Output of a DFT surrogate for real and hypothetical materials (not first-principles results):

Within ML-r2SCAN, quasi-harmonic to first order, TaAlO4 in #12 is found to have a r²SCAN orientation-averaged coefficient of linear thermal expansion at 300 K of 2.9 ×10⁻⁶ K⁻¹. Within ML-HSE06 + spin-orbit coupling, the In0.8125Ga0.1875As0.4375P0.5625/In0.9375Al0.0625As0.1875P0.8125 heterojunction, pseudomorphic on Cd0.0625Mg0.9375Se(110) (remark: this method failed a lab check) is found to have a band offset VBM(In0.8125Ga0.1875As0.4375P0.5625) − VBM(In0.9375Al0.0625As0.1875P0.8125) of 0.17 eV.